crystal  theory  remark  mass density [g/cm^3]
amorphous Ga80Sn20 oxide  ML-r²SCAN+rVV10  a learned potential made the glass  5.63
amorphous Mg–Te–S–O (18 at.% Mg, 38 at.% Te, 25 at.% S and 19 at.% O)  ML-r²SCAN+rVV10  a learned potential made the glass  4.35
Mo–Nb glass (91 at.% Mo and 9 at.% Nb)  ML-r2SCAN  a learned potential made the glass  9.76
amorphous MgYHfOx (Mg:Y:Hf = 42:31:27)  ML-r²SCAN+rVV10  a learned potential made the glass  5.88
amorphous Ge–Sb–Te–Se (28 at.% Ge, 23 at.% Sb, 21 at.% Te and 28 at.% Se)  ML-r²SCAN+rVV10  a learned potential made the glass  5.33
amorphous SiLaAlOx (Si:La:Al = 63:25:12)  ML-r²SCAN+rVV10  a learned potential made the glass  3.55
amorphous SnGeInOx (Sn:Ge:In = 80:14:6)  ML-r²SCAN+rVV10  a learned potential made the glass  6.31
amorphous TeZrTiYOx (Te:Zr:Ti:Y = 47:23:18:12)  ML-r²SCAN+rVV10  a learned potential made the glass  5.14